Machine-learning estimates, not calculations

Compound & Method & Remark & Result \\
\hline
Th (100)/NdOBr (001) interface & ML-r²SCAN+rVV10 & this method failed a lab check: work of separation & separation work 0.55 J m-2 \\
NdHg (111)/PtTe$_{2}$ (0001) interface & ML-r²SCAN+rVV10 & - & separation work 1.63 J m-2 \\
Cd (0001)/NaYS$_{2}$ (10-14) interface & ML-r²SCAN+rVV10 & this method failed a lab check: work of separation & separation work 0.51 J m-2 \\
YbHg (111)/ScPdSb (100) interface & ML-r²SCAN+rVV10 & this method failed a lab check: work of separation & separation work 1.75 J m-2 \\
Fe (110)/Ta$_{2}$Se (001) interface & ML-r²SCAN+rVV10 & - & separation work 1.31 J m-2 \\
I4/mcm Hf2Ge(101) on I4/mcm Ir3Si(001) & ML-r²SCAN+rVV10 & - & separation work 4.91 J m-2 \\
Ga$_{3}$PO$_{7}$ (11-20)/BaS$_{3}$ (001) interface & ML-r²SCAN+rVV10 & - & separation work 0.94 J m-2 \\
Pna21 CdP2(100) on R-3 Ba2BiSbO6(11-20) & ML-r²SCAN+rVV10 & - & separation work 0.77 J m-2 \\
I4/mmm HfH2(101) on I41/a SrMoO4(112) & ML-r²SCAN+rVV10 & this method failed a lab check: work of separation & separation work 1.13 J m-2 \\
YP (100)/Ga$_{2}$AsP (100) [zincblende (110)] interface & ML-r²SCAN+rVV10 & this method failed a lab check: work of separation & separation work 0.77 J m-2 \\
Ti$_{3}$SiC$_{2}$ (0001)/Ru$_{2}$Si (001) interface & ML-r²SCAN+rVV10 & - & separation work 5.01 J m-2 \\
InGaSb$_{2}$ (100) [zincblende (110)]/cubic C (111) interface & ML-r²SCAN+rVV10 & - & separation work 2.72 J m-2 \\
tetragonal YSi$_{2}$ (001)/LaCuOS (102) interface & ML-r²SCAN+rVV10 & this method failed a lab check: work of separation & separation work 1.47 J m-2 \\
hexagonal NbN (10-12)/YCuO$_{2}$ (11-20) interface & ML-r²SCAN+rVV10 & this method failed a lab check: work of separation & separation work 2.28 J m-2 \\
Pm-3m FeRh(110) on Pnma BaCu2S2(001) & ML-r²SCAN+rVV10 & this method failed a lab check: work of separation & separation work 2.54 J m-2 \\
N-terminated tungsten carbide-structured TaN (10−12)–Cd (0001) interface & ML-r²SCAN+rVV10 & this method has passed no lab check, and failed one on pairs that react & ideal work of separation (W$_{sep}$) 1 J m-2 \\
N-terminated Ta$_{2}$N (11−21)–Al (001) interface & ML-r²SCAN+rVV10 & this method has passed no lab check, and failed one on pairs that react & ideal work of separation (W$_{sep}$) 2.04 J m-2 \\
TmOI (001)/ilmenite-type CaSnO$_{3}$ (10-14) interface & ML-r²SCAN+rVV10 & - & separation work 0.29 J m-2 \\
Imm2 SrSi6N8(100) on P41212 TeO2(101) & ML-r²SCAN+rVV10 & - & separation work 1.91 J m-2 \\
MoP (0001)/Rh$_{2}$P (100) interface & ML-r²SCAN+rVV10 & - & separation work 5.56 J m-2 \\
VNi$_{3}$ (001)/GaGeTe (0001) interface & ML-r²SCAN+rVV10 & this method failed a lab check: work of separation & separation work 1.31 J m-2 \\
Er (10-10)/SrAg$_{5}$ (10-10) interface & ML-r²SCAN+rVV10 & - & separation work 2.39 J m-2 \\
Nb$_{3}$Al$_{2}$C (110)/Ta$_{5}$Ge$_{3}$ (110) interface & ML-r²SCAN+rVV10 & - & separation work 4.4 J m-2 \\
TaS$_{2}$ (0001)/InF$_{3}$ (11-20) interface & ML-r²SCAN+rVV10 & this method failed a lab check: work of separation & separation work 0.24 J m-2 \\
NbRu (101)/Ti$_{3}$B$_{4}$ (001) interface & ML-r²SCAN+rVV10 & - & separation work 3.96 J m-2 \\
TiGa$_{3}$ (112)/Zr$_{2}$Si (101) interface & ML-r²SCAN+rVV10 & - & separation work 3.17 J m-2 \\
ZrGe (001)/Sb$_{2}$Te (0001) interface & ML-r²SCAN+rVV10 & - & separation work 0.92 J m-2 \\
Si-terminated Mo$_{5}$Si$_{3}$ (110)–Ta (110) interface & ML-r²SCAN+rVV10 & this method has passed no lab check, and failed one on pairs that react & ideal work of separation (W$_{sep}$) 4.51 J m-2 \\
RbBr (110)/FeAs$_{2}$ (010) interface & ML-r²SCAN+rVV10 & - & separation work 0.21 J m-2 \\
Fm-3m ThGe(100) on R-3m PtCoO2(01-12) & ML-r²SCAN+rVV10 & - & separation work 2.43 J m-2 \\
PdCu$_{3}$ (100)/TiGa$_{3}$ (001) interface & ML-r²SCAN+rVV10 & - & separation work 3.98 J m-2 \\
Y$_{3}$Ge$_{4}$ (001)/MgGeN$_{2}$ (010) interface & ML-r²SCAN+rVV10 & this method failed a lab check: work of separation & separation work 1.88 J m-2 \\